Learned estimates of DFT results for real and hypothetical materials (not simulated directly)

| crystal | symmetry | functional | result |
|---|---|---|---|
| Rb5YAgF12 | R3c | ML-r²SCAN shifted to the HSE06 gap | photovoltaic efficiency limit of a 0.5 μm film from direct optical transitions 14.4 % |
| BaAu2GaGe | I-4m2 | ML-r2SCAN | S-wave velocity VS 1.52 km s⁻¹ |
| cubic GaSb(111)A/β-MoTe2(001) | - | ML-r²SCAN+rVV10 | minimum distance across the interface d_min 3.00 Å |
| GdIn17Al18As36 | P-4m2 | ML-r²SCAN+rVV10 | Js 0.045 T |